Machine-learning estimates, not calculations

| compound | functional | remark | work of separation (WoS) [J/m2] |
|---|---|---|---|
| film of fcc Ac (111) on cubic ZrRh3 (110) | ML-estimated r2SCAN+rVV10 | - | 4 |
| film of cubic Fe (110) on cubic Ir (110) | ML-estimated r2SCAN+rVV10 | - | 5.2 |
| Pm-3m VRh3(110) on Pbcn CaNb2O6(010) | ML-estimated r2SCAN+rVV10 | this method failed a lab check: work of separation | 2 |
| film of orthorhombic TiSi (001) on monoclinic Ni5Ge3 (110) | ML-estimated r2SCAN+rVV10 | - | 3 |